Machine-learning estimates, not calculations

At the surrogate HSE06 level, interstitial Na immediately neighbouring one Cl atom in an interstitial position in rutile TiO2 (remark: shallow levels aren't counted) shows a thermodynamic +2/+1 level above the valence band of 2.08 eV.